Estimated by a model fitted to DFT

Q: What does surrogate HSE06 give for lithium on the aluminum site neighboring germanium on the aluminum site in sapphire (alumina)?
A: The association energy for (Ge_Al–Li_Al)^{3-} from Ge_Al^{1-} + Li_Al^{2-} (> 0 is attractive) is -0.65 eV.

Task: estimate the ML-HSE06 result for manganese on the silicon site neighboring hafnium on the silicon site in beta-silicon nitride.
Answer: association energy for (Hf_Si–Mn_Si)^{0} from Hf_Si^{0} + Mn_Si^{0} (> 0 is attractive) 0.27 eV

Q: What does estimated HSE06 give for scandium on the molybdenum site neighboring nickel on the molybdenum site in 2H-molybdenum disulfide (space group #194)?
A: The association energy for neutral defects (> 0 is attractive) is 0.31 eV.

Task: estimate the ML-estimated HSE06 result for selenium on the oxygen site neighboring hafnium on the gallium site in beta-gallium oxide (space group #12).
Answer: association energy for (Hf_Ga–Se_O)^{5+} from Hf_Ga^{1+} + Se_O^{4+} (> 0 is attractive) -1.45 eV

Task: estimate the ML-HSE06 result for scandium on the silicon site neighboring nitrogen on the oxygen site in α-quartz silica (space group #154).
Answer: association energy for (N_O–Sc_Si)^{1+} from N_O^{1+} + Sc_Si^{0} (> 0 is attractive) 2.08 eV

Q: What does estimated HSE06 give for silicon on the hafnium site neighboring silver on the hafnium site in monoclinic HZO (space group #7) (ordered alloy phase)?
A: The association energy for Fermi level at the host's own trapped hole's level (> 0 is attractive) is 0.59 eV.

Q: What does ML-estimated HSE06 give for interstitial copper neighboring boron on the beryllium site in wurtzite beryllium oxide (space group #186)?
A: The association energy for neutral defects (> 0 is attractive) is 3.79 eV.

Task: estimate the ML-HSE06 result for interstitial fluorine neighboring interstitial carbon in monoclinic hafnium oxide.
Answer: association energy for (C_i–F_i)^{1+} from C_i^{2+} + F_i^{1-} (> 0 is attractive) 1.48 eV

Q: What does ML-HSE06 give for a vacancy of Ga next to interstitial K in CuAu-I ordered InGaAs2 (space group P-4m2) (an ordered alloy)?
A: The association energy for neutral defects (> 0 is attractive) is 1.3 eV.

Q: What does ML-HSE06 give for interstitial nickel neighboring interstitial fluorine in zinc-blende SiGe (ordered alloy phase)?
A: The association energy for (F_i–Ni_i)^{1+} from F_i^{1+} + Ni_i^{0} (> 0 is attractive) is 0.31 eV.

Task: estimate the ML-predicted HSE06 result for interstitial cobalt neighboring magnesium on the indium site in monoclinic IGZO (space group #10) (ordered alloy phase).
Answer: association energy for (Mg_In–Co_i)^{0} from Mg_In^{1-} + Co_i^{1+} (> 0 is attractive) 0.59 eV

Q: What does ML-predicted HSE06 give for lanthanum on the carbon site neighboring boron on the silicon site in 4H-silicon carbide?
A: The association energy for (B_Si–La_C)^{2+} from B_Si^{1-} + La_C^{3+} (> 0 is attractive) is 3.43 eV.

Task: estimate the surrogate HSE06 result for Li on La's site next to Nb on La's site in hexagonal La2O3 (space group P-3m1).
Answer: association energy for neutral defects (> 0 is attractive) 5.82 eV

Task: estimate the surrogate HSE06 result for yttrium on the boron site neighboring antisite nitrogen on the boron sublattice in h-boron nitride.
Answer: association energy for (N_B–Y_B)^{2+} from N_B^{1+} + Y_B^{1+} (> 0 is attractive) 1.26 eV

Q: What does surrogate HSE06 give for interstitial hydrogen neighboring tin on the gallium site in zinc-blende gallium phosphide?
A: The association energy for neutral defects (> 0 is attractive) is 2.04 eV.

Q: What does surrogate HSE06 give for interstitial vanadium neighboring antimony on the gallium site in alpha-gallium nitride?
A: The association energy for Fermi level at the conduction band minimum (> 0 is attractive) is 0.77 eV.

Task: estimate the ML-predicted HSE06 result for antisite oxygen on the titanium sublattice neighboring lithium on the titanium site in rutile (titanium dioxide).
Answer: association energy for (Li_Ti–O_Ti)^{2-} from Li_Ti^{3-} + O_Ti^{1+} (> 0 is attractive) 0.69 eV

Q: What does ML-HSE06 give for tantalum on the aluminum site neighboring tin on the aluminum site in wurtzite aluminum nitride?
A: The association energy for (Sn_Al–Ta_Al)^{2+} from Sn_Al^{1+} + Ta_Al^{1+} (> 0 is attractive) is -0.39 eV.

Q: What does estimated HSE06 give for a vacancy on the germanium sublattice neighboring calcium on the germanium site in α-quartz germanium dioxide?
A: The association energy for (Ca_Ge–V_Ge)^{3-} from Ca_Ge^{2-} + V_Ge^{1-} (> 0 is attractive) is 1.07 eV.

Q: What does estimated HSE06 give for Ca on Zn's site next to Mg on Zn's site in wurtzite ZnO (space group P63mc)?
A: The association energy for (Ca_Zn–Mg_Zn)^{0} from Ca_Zn^{0} + Mg_Zn^{0} (> 0 is attractive) is -0.02 eV.

Q: What does surrogate HSE06 give for a substitutional nitrogen dopant neighboring a substitutional gallium dopant in cubic diamond (carbon)?
A: The association energy for (Ga_C–N_C)^{2-} from Ga_C^{1-} + N_C^{1-} (> 0 is attractive) is 1.02 eV.

Q: What does estimated HSE06 give for gallium on the yttrium site neighboring calcium on the yttrium site in bixbyite yttrium oxide?
A: The association energy for (Ca_Y–Ga_Y)^{1-} from Ca_Y^{1-} + Ga_Y^{0} (> 0 is attractive) is 0.16 eV.

Task: estimate the ML-predicted HSE06 result for interstitial manganese neighboring gallium on the magnesium site in rock-salt magnesium oxide.
Answer: association energy for neutral defects (> 0 is attractive) 1.11 eV

Task: estimate the ML-predicted HSE06 result for tin on the indium site neighboring iron on the indium site in bixbyite indium oxide (space group #206).
Answer: association energy for (Fe_In–Sn_In)^{1+} from Fe_In^{0} + Sn_In^{1+} (> 0 is attractive) 0.01 eV

Task: estimate the surrogate HSE06 result for zinc on the zirconium site neighboring niobium on the zirconium site in monoclinic zirconia (space group #14).
Answer: association energy for (Nb_Zr–Zn_Zr)^{3-} from Nb_Zr^{1-} + Zn_Zr^{2-} (> 0 is attractive) -0.23 eV

Q: What does estimated HSE06 give for zirconium on the tungsten site neighboring germanium on the tungsten site in 2H-tungsten diselenide (space group #194)?
A: The association energy for Fermi level at the conduction band minimum (> 0 is attractive) is -1.4 eV.

Task: estimate the surrogate HSE06 result for interstitial Cu next to interstitial Mn in diamond cubic Si (space group Fd-3m).
Answer: association energy for neutral defects (> 0 is attractive) 0.87 eV